These calculated values have been blurred a little, so none is exact.

Next is substitutional In on Ge or Si sites at the Si0.5Ge0.5/Ge(001) interface (1.55×10¹⁴ per cm²) (remark: the alloy is an ordered stand-in), where approximate hybrid DFT (HSE06) puts the energy at the Si site in bulk Si0.5Ge0.5 relative to the main interface site at 0.28 eV.
The short answer is that the approximate DFT (r2SCAN) E(−1/0) - E_VBM for Ti on the Al site adjacent to Zn on the Al site in wurtzite aluminum nitride (P63mc) is about 3.27 eV.
In approximate HSE06+SOC, the band offset VBM(Si0.125Ge0.875) − VBM(Ge) associated with the Ge0.875Si0.125/Ge heterojunction, strained to Ge (001) is -0.32 eV.
The approximate DFT (r2SCAN) number for the pairing energy for (C_Al-Ti_Al)′ from C_Al′ + Ti_Al^{×} (positive means attraction) of C on the Al site adjacent to Ti on the Al site in corundum (aluminum oxide) (remark: C_Al–Ti_Al(-1) has rearranged away from the named sites) is about 1.22 eV.
As for B on the Al site adjacent to B on the Al site in wurtzite aluminum nitride, the metastable E_CBM - E(−1/0) with approximate hybrid DFT (HSE06) comes out at about 0.0 eV.
As for N on the O site adjacent to an interstitial F atom in monoclinic hafnia (P21/c) (remark: N_O–F_i(0) can rearrange into a lower defect; N_O–F_i can rearrange into a lower defect), the metastable E_CBM - E(−1/0) with approximate hybrid DFT (HSE06) comes out at 2.84 eV.
Approximate r2SCAN+rVV10 predicts the interfacial work of separation for a Na (110)/α-MoB-type WB (110) stack to be 1.17 J/m2.
As for WTe2 (001)/Tm (0001), the interfacial work of separation with approximate r2SCAN+rVV10 comes out at about 2.1 J/m2.
Our approximate DFT (r2SCAN) estimate of the E_seg (relative to bulk Si0.25Ge0.75) for B_Ge or B_Si at the Ge/Si0.25Ge0.75(001) heterointerface (0.79×10¹⁴ per cm²) (remark: the alloy is an ordered stand-in) is -0.15 eV.
With the approximate PBE0 functional, the E(0/+1) - E_VBM for Al on the Ga site adjacent to Li on the Zn site in IGZO (InGaZnO4) (P2/m, an ordered alloy) works out to about 0.60 eV.
Going by approximate HSE06 (Ansatz, on a learned potential's structure, coarse mesh), the segregation energy normalized by the number of defects for the N-doped Rh Σ11(113) grain boundary (interstitial site 1, 2-fold cell) should be about -0.6 eV.
Property: segregation energy normalized by the number of defects; system: a Σ11(113) grain boundary in Mo with C in hole 2; approximate r2SCAN (VASP, on a learned potential's structure, grain ang: 15, mesh ang: 32, relaxed ang: 10) value: about -2.01 eV.
